Estimates, from a fitted model

# ML-estimated band gap [eV]; ML-estimated average volume per atom [Å³]; ML-estimated volume modulus [gigapascals]
SmCd$_{4}$B$_{3}$O$_{10}$, 3.7 12.04 122
Cs2SiBr5.4Cl0.6, 3.8 34.6 11.1
Ba$_{2}$La$_{5.7}$Li$_{0.3}$O$_{11}$, 5.0 17.19 95
TeS$_{2.85}$Se$_{0.15}$, 1.9 26.4 15.1
WSrBa$_{2}$O$_{6}$, 3.6 15.76 112
SrNb2O5, 0.9 13.29 126
Mg$_{3}$As$_{2}$S$_{8}$, 2.5 22.1 35.9
SnHgCsSe$_{3}$, 1.9 33.5 16.9